Estimates for ideal, clean interfaces

| Crystal | Method | Remark | Interface separation energy [J m⁻²] |
|---|---|---|---|
| YbIn (110) on tetragonal ZrO2 (001) | ML-predicted r²SCAN+rVV10 | this method failed a lab check: work of separation | 1.44 |
| TiSe2 (0001) on Ti2AlN (0001) | ML-predicted r²SCAN+rVV10 | - | 2.73 |
| Pnma Ca3SiO(110) on R-3m YOF(01-12) | ML-predicted r²SCAN+rVV10 | - | 0.79 |
| P63/mcm Hf5Al3N(10-10) on Pm-3m LaMg(110) | ML-predicted r²SCAN+rVV10 | - | 2.36 |
| P63/mmc Mg(0001) on C2/m TaTe2(20-1) | ML-predicted r²SCAN+rVV10 | - | 0.74 |
| ZrSe3 (101) on Bi2SiO5 (100) | ML-predicted r²SCAN+rVV10 | - | 0.59 |
| P4/nmm BaHfN2(001) on R-3m AgInO2(01-12) | ML-predicted r²SCAN+rVV10 | - | 1 |
| SnO (001) on RbTmS2 (10-11) | ML-predicted r²SCAN+rVV10 | - | 0.3 |